Surrogate-model predictions

An interstitial Be atom paired with Sr occupying one Hf site at nearest-neighbour distance in monoclinic HfO2 was studied in ML-estimated HSE06, where its binding energy (positive if they attract) (Sr_Hf(-2) + Be_i(+2) → Sr_Hf–Be_i(0)) equals 1.34 eV.